Estimated by a model fitted to DFT

[ML-predicted r2SCAN] BAs (F-43m), 0 state of interstitially diffusing Zr, zinc-blende: hopping barrier for long-range diffusion = 2.58 eV